ML-r²SCAN gives orthorhombic Ho2Ti3Cr9Sn12Bi2 (Cmc2_1) a 11 component of the elastic stiffness tensor in Voigt notation of 147 GPa.

ML-r²SCAN gives CaRuC3 (P2/m) a smallest principal value of unscreened ħω_p of 2.17 eV.